Properties predicted by machine learning for materials that may not exist (not simulated directly):

PtGe(001)/Ge4As2Te7(0001) interface | ML-r²SCAN+rVV10 with HSE06 band edges (remark: this method failed a lab check) | barrier height ΦBn: 0.05 eV
tetragonal tungsten bronze K2LaTa5O15, (201) face, from the bulk band edges | ML-hybrid DFT (HSE06) | IP: 7.31 eV
nickel arsenic sulfide in No. 31, Ni and As on each other's sites, charge: 0 | ML-DFT (r2SCAN) | energy cost of swapping two nearby atoms: 2.57 eV
Sr2TaN3 in C2/c, interstitial N | ML-r²SCAN with HSE06 band edges (remark: further charges may be stable) | trap level Et − Ev (1-/0): 2.09 eV
AlN(11-20)/Sr2Si(100) | ML-r²SCAN+rVV10 with HSE06 band edges | valence band offset (AlN relative to Sr2Si): -2.98 eV
Hf2ZrZn3 in No. 123 | ML-DFT (r2SCAN) | shear modulus G: 55 GPa
PbSr2BiTe in No. 129 | ML-r²SCAN+rVV10 | incompressibility: 35.8 GPa
glassy SiSbTeSe (atomic ratio Si:Sb:Te:Se = 45:13:16:26) | ML-DFT (r2SCAN) (remark: a learned potential made the glass) | static dielectric constant ε0: 12.4
Cs2MnSiTe4 in Fddd, (011) surface, from the bulk band edges | ML-r²SCAN+rVV10 | IP: 3.93 eV
gallium phosphide in No. 216, O_P center | ML-hybrid DFT (HSE06) (remark: further charges may be stable) | trap level Et − Ev (1-/0): 1.62 eV
ordered Cs1.5Na0.5BeF4 in No. 164 | ML-DFT (r2SCAN) | effective hole mass: 17.2 m_e
Ta5Ge3 in No. 140, neutral v_Ge center, germanium chemical potential at its upper limit | ML-DFT (r2SCAN) | E_f: 1.93 eV